# Output of a DFT surrogate for known or invented materials (not simulated directly)

[ML-r2SCAN+U] tetragonal manganese gallate (I4_1/amd), T = 300 K: isochoric heat capacity = 2.94 MJ/(m³ K)
[ML-DFT (r2SCAN)] tetragonal ClNa5Nd4O16Si4 (I-4): elastic constant (C12) = 66 GPa
[ML-r2SCAN with HSE06 band edges] monoclinic AsMg2P3Si2 (C2), silicon on the magnesium site, Δμ at the growth limit of lowest defect ΔH_f (remark: further charges may be stable): formation energy with Fermi level at valence band top (charge +1) = 0.53 eV
[ML-DFT (r2SCAN)] hexagonal F3Ga2O9P3 (P6_3/m): minimum lattice thermal conductivity = 1.07 W/(m K)